Properties predicted by machine learning (not calculations):

## hafnium lanthanum phosphorus oxide glass (Hf<sub>0.75</sub>La<sub>0.16</sub>P<sub>0.09</sub>O<sub>1.965</sub>)
ML-r2SCAN+rVV10 results
remark: a learned potential made the glass
density ρ: 8.20 g/cm3

## Al6SbTe3Au3S6 in P-1, at 300 K
ML-DFT (r2SCAN) results
lattice thermal conductivity without isotope scattering: 0.87 W/(m K)